Compound, Symmetry, Method, Remark, Result
"Ga₀.₉₃₇₅Al₀.₀₆₂₅As–Al₀.₃₇₅Ga₀.₆₂₅As₀.₈₇₅Sb₀.₁₂₅ heterointerface, strained to InP (001)", -, ML-HSE06 + spin-orbit coupling, this method failed a lab check, VBO (Al₀.₀₆₂₅Ga₀.₉₃₇₅As relative to Al₀.₃₇₅Ga₀.₆₂₅As₀.₈₇₅Sb₀.₁₂₅) 0.08 eV
ReNb₇Ta₇RhO₄₀, Cm, ML-DFT-HSE06, -, estimated band-gap energy 2.37 eV